# A fitted model's guesses for materials that may not exist

With ML-r²SCAN with HSE06's shift, we obtain for Ag53Te27Se20 glass (remark: a learned potential made the glass; this method failed a lab check) a predicted E_Tauc of 0.9 eV.
With ML-r²SCAN with HSE06's shift, we obtain for 51.9CaO·25.2B2O3·23Ga2O3 glass (remark: a learned potential made the glass; this method failed a lab check) a predicted E_Tauc of 4.9 eV.
Calculations on amorphous Si52Al24Cu24 oxynitride with 41% N with ML-r²SCAN with HSE06's shift (remark: a learned potential made the glass; this method failed a lab check) yield a predicted E_Tauc of 4.2 eV.
Calculations on 56.2Al2O3·43.8MgO glass with ML-r²SCAN with HSE06's shift (remark: a learned potential made the glass; this method failed a lab check) yield a predicted E_Tauc of 5.1 eV.
Calculations on Si3Sb30Se67 glass with ML-r²SCAN with HSE06's shift (remark: a learned potential made the glass; this method failed a lab check) yield a predicted E_Tauc of 1.3 eV.
With ML-r²SCAN with HSE06's shift, we obtain for 78.8HfO2·10.9Sc2O3·10.3P2O5 glass (remark: a learned potential made the glass; this method failed a lab check) a predicted E_Tauc of 5.7 eV.
Calculations on 38.8Al2O3·37.4TiO2·18.7ZrO2·5La2O3 glass with ML-r²SCAN with HSE06's shift (remark: a learned potential made the glass; this method failed a lab check) yield a predicted E_Tauc of 4.4 eV.
Calculations on Al33Sb12Te55 glass with ML-r²SCAN with HSE06's shift (remark: a learned potential made the glass; this method failed a lab check) yield a predicted E_Tauc of 1.2 eV.
With ML-r²SCAN with HSE06's shift, we obtain for amorphous As15Nb62Se23 (remark: a learned potential made the glass; this method failed a lab check) a predicted E_Tauc of 2.6 eV.
With ML-r²SCAN with HSE06's shift, we obtain for Ge30Te57Se13 glass (remark: a learned potential made the glass; this method failed a lab check) a predicted E_Tauc of 0.6 eV.
With ML-r²SCAN with HSE06's shift, we obtain for amorphous Mo60Y21Zr19 oxide (remark: a learned potential made the glass; this method failed a lab check) a predicted E_Tauc of 4.1 eV.
Calculations on 33.3Nb2O5·34.7ZrO2·20ZnO·12TiO2 glass with ML-r²SCAN with HSE06's shift (remark: a learned potential made the glass; this method failed a lab check) yield a predicted E_Tauc of 4.2 eV.
With ML-r²SCAN with HSE06's shift, we obtain for amorphous Ta53Mg34Si10Ni3 oxide (remark: a learned potential made the glass; this method failed a lab check) a predicted E_Tauc of 4.9 eV.
With ML-r²SCAN with HSE06's shift, we obtain for amorphous Si60Cu32Zr8 oxide (remark: a learned potential made the glass; this method failed a lab check) a predicted E_Tauc of 4.7 eV.
With ML-r²SCAN with HSE06's shift, we obtain for Ge13As5S82 glass (remark: a learned potential made the glass; this method failed a lab check) a predicted E_Tauc of 2.4 eV.
Calculations on 86ZrO2·14TiO2 glass with ML-r²SCAN with HSE06's shift (remark: a learned potential made the glass; this method failed a lab check) yield a predicted E_Tauc of 4.5 eV.